{"compound": "Be7SiN6", "space_group": "P-4m2", "method": "ML-HSE", "electronic part of the relative permittivity (εel)": 4.35}
{"compound": "GdY2Sn3B9O21", "space_group": "R-3m", "method": "ML-HSE", "estimated E_gap [eV]": 4.66}
{"compound": "a-Zr–Bi–Al–O (27.3 at.% Zr, 5.5 at.% Bi, 1.7 at.% Al and 65.5 at.% O)", "method": "ML-r2SCAN+rVV10", "remark": "a learned potential made the glass", "Young's modulus [GPa]": 121}
{"compound": "orthorhombic Cu2MgSiS4(010) on tetragonal CuAlTe2(110), fit 2", "method": "ML-r2SCAN+rVV10", "remark": "this method failed a lab check", "ideal work of separation [J/m²]": 0.38}
{"compound": "ZnNb11Si24", "space_group": "C2", "method": "ML-r²SCAN", "G [GPa]": 144}
{"compound": "a-Hf–Y–Sr–O (24.4 at.% Hf, 7.5 at.% Y, 3.9 at.% Sr and 64.1 at.% O)", "method": "ML-r2SCAN with HSE06's shift", "remark": "a learned potential made the glass; this method failed a lab check", "estimated Tauc band gap [eV]": 5.52}
{"compound": "P", "space_group": "P-1", "system": "Si on P's site", "method": "ML-r2SCAN+rVV10 with HSE06 band edges", "remark": "further charges may be stable", "E(+1/0) - E_VBM [eV]": 0.79}
{"compound": "amorphous Nb0.9Zr0.1O2.45/monolayer WSe2", "method": "ML-r2SCAN with hybrid band edges", "remark": "a learned potential made the glass; this method failed a lab check", "conduction-band offset ΔEc (Nb0.9Zr0.1O2.45 relative to WSe2) [eV]": -0.43}
{"compound": "ZnAl2O4(001) (spinel type) with a Cd(0001) overlayer", "method": "ML-r2SCAN+rVV10 with HSE06 band edges", "φBn [eV]": 2.25}
{"compound": "crystalline MoAlN2 on amorphous HfSiO4 with 2 O/nm² between them", "method": "ML-r²SCAN", "remark": "a learned potential made the glass", "unrelaxed Wad [J/m²]": 2.55}
{"compound": "Ca2Pt3O8", "space_group": "R-3m", "method": "ML-HSE", "electronic part of the relative permittivity (εel)": 4.72}
{"compound": "AlNO4", "space_group": "P-1", "method": "ML-r²SCAN", "clamped-ion permittivity ε∞ computed with the r2SCAN functional": 2.51}
{"compound": "H2SeO4", "space_group": "P212121", "method": "ML-r2SCAN+rVV10", "remark": "without LO-TO splitting", "top zone-centre optical mode [cm^-1]": 3223}
{"compound": "Re3Pt–amorphous Al2O3 interface, interfacial oxygen 7 nm⁻²", "method": "ML-r²SCAN", "remark": "a learned potential made the glass; this method failed a lab check", "effective work function of the metal on the dielectric [eV]": 5.84}
{"compound": "AgScSe2", "space_group": "P212121", "method": "ML-r²SCAN", "hole effective mass mp* [m₀]": 0.56}
{"compound": "YF3(001) (β-YF3 type) with a Ga(010) overlayer", "method": "ML-r2SCAN+rVV10 with HSE06 band edges", "φBn [eV]": 4.17}
{"compound": "amorphous Bi51Si49 oxynitride with 20% N", "method": "ML-r2SCAN+rVV10", "remark": "a learned potential made the glass", "formation energy [eV/atom]": -1.91}
{"compound": "Cmcm NiB(010) on F-43m GaSb(110)", "method": "ML-r2SCAN+rVV10", "remark": "this method failed a lab check", "ideal work of separation [J/m²]": 1.30}
{"compound": "Rb8Ta6O19", "space_group": "I4/m", "method": "ML-HSE", "estimated E_gap [eV]": 4.99}
{"compound": "MgCO3", "space_group": "R-3c", "system": "In-for-O substitution", "method": "ML-HSE", "remark": "further charges may be stable", "E(+1/0) - E_VBM [eV]": 4.04}
{"compound": "La6Pb3O2N2Se6F2", "space_group": "C2", "system": "(110)-oriented surface", "method": "ML-r²SCAN", "surface energy per unit area [J/m²]": 0.59}
{"compound": "La4Ru2Hf5", "space_group": "P2/m", "method": "ML-r²SCAN", "estimated E_gap [eV]": 0.00}
{"compound": "a-AlGeSb (atomic ratio Al:Ge:Sb = 13:34:53)", "method": "ML-r2SCAN+D3", "remark": "a learned potential made the glass", "formation energy [eV/atom]": -0.17}
{"compound": "amorphous As59Sc41 oxide", "method": "ML-r²SCAN", "remark": "a learned potential made the glass", "formation energy [eV/atom]": -2.54}